Estimates, from a fitted model

For each compound: ML-estimated energy gap [eV]; ML-estimated volume per atom [Å³]; ML-estimated Debye characteristic temperature [K]
Hf0.3Ti0.7S3 = 1.22 18.92 304
Cs<sub>2</sub>CdGe<sub>2</sub>S<sub>6</sub> = 2.98 29.0 178
BaCu<sub>1.19</sub>In<sub>0.81</sub>P<sub>2</sub> = 0.97 22.3 304
La<sub>2</sub>TlAgS<sub>4</sub> = 2.31 25.6 215
Al<sub>0.94</sub>Fe<sub>0.06</sub>V<sub>2</sub>O<sub>4</sub> = 0.93 9.94 624
K<sub>2</sub>Sb<sub>3</sub>Te<sub>6</sub> = 0.75 36.0 147
K<sub>2</sub>ScPtTe<sub>4</sub> = 0.83 31.3 166
HPb<sub>0.2</sub>Ge<sub>0.8</sub>Br<sub>3</sub> = 3.15 27.9 121
Ba<sub>2</sub>BeSbP (P2<sub>1</sub>/m) = 1.05 30.6 216
Sr<sub>0.01</sub>Ba<sub>1.802</sub>H<sub>2.618</sub>Br = 3.07 22.0 227
Cu(BrO<sub>3</sub>)<sub>2</sub> = 2.82 14.68 239
Ca0.04Ba2.96Ho4O9 = 5.18 16.74 352
InGa5P6 = 2.25 21.2 409
Si0.7Ge0.3O2 = 7.32 12.79 497
TaAg<sub>3</sub>Se<sub>4</sub> = 2.26 27.7 141
Ca2(Se2O5)(SeO3) = 4.54 15.26 307
Cs<sub>3</sub>Nb<sub>2</sub>As<sub>0.95</sub>Sb<sub>0.05</sub>Se<sub>11</sub> (Cc) = 1.38 31.2 148
Li<sub>6</sub>V<sub>2</sub>S<sub>5</sub>O<sub>23</sub> (P2<sub>1</sub>/c) = 2.81 12.15 412
Cu<sub>5</sub>Ni<sub>4</sub>Te<sub>3</sub>O<sub>18</sub> (C2) = 2.18 10.66 429
InAlTe3 = 1.37 33.6 175
Ba<sub>2</sub>YCu<sub>2</sub>InO<sub>7</sub> = 1.63 14.11 380
Cs<sub>0.97</sub>Rb<sub>0.03</sub>CdBr<sub>3</sub> = 4.08 34.1 138
Bi<sub>3</sub>O<sub>2</sub>Se<sub>2</sub> = 0.74 21.5 185
Sr<sub>2</sub>SO (I-42d) = 3.97 21.9 315
Er<sub>2</sub>HfS<sub>5</sub> = 1.44 19.84 298
Mo<sub>0.9</sub>W<sub>0.1</sub>O<sub>3</sub> = 2.77 13.27 377
Y<sub>3</sub>MnAlO<sub>7</sub> = 4.08 12.86 510
CdInCuTe0.1Se2.9 = 1.50 25.8 199
Si<sub>0.8</sub>Ge<sub>0.2</sub>O<sub>2</sub> (P3<sub>2</sub>21) = 7.67 12.55 510
Cs2Cd3(La4O7)4 = 4.47 16.92 343
Ca2ScRuO6 = 1.36 11.89 551
Cd<sub>1.46</sub>Zn<sub>1.54</sub>P<sub>2</sub> = 0.99 20.3 264